Estimated by a model fitted to DFT

Crystal, Space group, System, Functional, Result
α-quartz SiO2, -, nearest-neighbour pair of substitutional Li on the Si site and substitutional P on the O site, ML-HSE06, binding energy of the complex formed via Li_Si(0) + P_O(+1) → Li_Si–P_O(+1) 7.46 eV
germanium, -, Te_Ge-Te_Ge pair, ML-predicted HSE06, binding energy (positive if they attract) (between neutral defects) -0.13 eV
sphalerite-type CdTe, -, complex of a carbon atom occupying a tellurium site and sodium replacing a cadmium atom, ML-HSE06, Fermi-level-dependent binding energy at mid-gap -0.03 eV
4H-SiC, -, Al on Si's site next to interstitial Cu, surrogate HSE06, binding energy (positive if they attract) (Al_Si(-1) + Cu_i(+1) → Al_Si–Cu_i(0)) 0.85 eV
zinc-blende GaAs, F-43m, Li atom at an interstitial site beside an As vacancy, ML-predicted HSE06, binding energy (positive if they attract) (Fermi level at the conduction band's bottom) 0.98 eV
2H-WS2, -, Ca on W's site next to Na on W's site, ML-estimated HSE06, charge-conserving binding energy for Ca_W(-1) + Na_W(-1) → Ca_W–Na_W(-2) 1.15 eV
zircon (ZrSiO4), -, complex of Sn at a site normally held by Zr and the O_i defect at nearest-neighbour separation, ML-predicted HSE06, complex binding energy for total charge +2 0.12 eV
tetragonal SrTiO3, I4/mcm, "Fe on Ti's site next to interstitial vanadium (V, which isn't a vacancy)", estimated HSE, pairing energy (energy cost of separating the pair) for (Fe_Ti-vanadium_i)^{+5} from Fe_Ti^{+1} + vanadium_i^{+3} + h⁺ 0 eV
α-Al2O3, -, interstitial H in the first coordination shell of the W_Al substitutional defect, ML-predicted HSE06, binding energy (positive if they attract) (W_Al(+2) + H_i(+1) → W_Al–H_i(+3)) -0.75 eV
rutile (titanium(IV) oxide), -, complex of Zr replacing Ti and vanadium at an interstitial site, ML-predicted DFT-HSE06, binding energy (positive if they attract) (Fermi level at mid-gap) 0.09 eV
zinc-blende GaP, -, B at a site normally held by Ga in the first coordination shell of the N-on-P substitution, surrogate HSE06, binding energy for all-neutral constituents -0.33 eV
zinc-blende SiGe, F-43m, "N on Si's site next to interstitial C, an ordered alloy", ML-HSE06, binding energy (positive if they attract) (between neutral defects) 2.08 eV
HfZrO4, Pc, "Sc_Hf substitution beside Fe in place of one Hf atom, an ordered alloy", ML-predicted HSE06, "complex binding energy, Fe_Hf(0) + Sc_Hf(-1) → Fe_Hf–Sc_Hf(-1) 0.12 eV"
silicon, -, nearest-neighbor pair of a Na_i interstitial and interstitial F, estimated HSE06, energy gain upon F_i(+1) + Na_i(+1) → F_i–Na_i(+2) -0.15 eV
bulk 2H-MoS2, -, Fe_Mo-Li_i complex, surrogate HSE06, pair binding energy (Fe_Mo(0) + Li_i(+1) → Fe_Mo–Li_i(+1)) -0.05 eV
diamond (C), -, nearest-neighbour pair of Co substituting for C and the Sn-on-C substitution, ML-predicted HSE06, binding energy of the pair in charge state -1 -0.11 eV